Surrogate-model predictions

{"formula": "SiC", "sg": "P63mc", "case": "As interstitial migration, 4H, +1 charge state", "xc": "surrogate r2SCAN", "migration barrier [eV]": 2.42}
{"formula": "HfSiO4", "sg": "I41/amd", "case": "Mn interstitial migration, zircon-type, +1 charge state", "xc": "ML-predicted r2SCAN", "migration barrier [eV]": 0.57}
{"formula": "Al2O3", "sg": "C2/m", "case": "Te migration by the vacancy mechanism, θ-phase, on O's site, paired with a vacancy of O, charge -2", "xc": "ML-r2SCAN", "migration barrier [eV]": 4.57}
{"formula": "In2O3", "sg": "Ia-3", "case": "vacancy-assisted diffusion of substitutional Sr on In sites, bixbyite, -4 charge state", "xc": "estimated HSE06", "migration barrier [eV]": 2.22}
{"formula": "TiO2", "sg": "I41/amd", "case": "Se interstitial migration, anatase, +4 charge state", "xc": "ML-estimated HSE06", "migration barrier [eV]": 1.76}
{"formula": "HfO2", "sg": "P21/c", "case": "vacancy-assisted diffusion of substitutional N on O sites, monoclinic, +3 charge state", "xc": "surrogate r2SCAN", "migration barrier [eV]": 1.93}
{"formula": "GaSb", "sg": "F-43m", "case": "Ti interstitial migration, zinc-blende, neutral", "xc": "ML-r2SCAN", "migration barrier [eV]": 1.21}
{"formula": "YOF", "sg": "R-3m", "case": "W migration by the interstitial mechanism, rhombohedral, charge +6", "xc": "surrogate r2SCAN", "migration barrier [eV]": 2.74}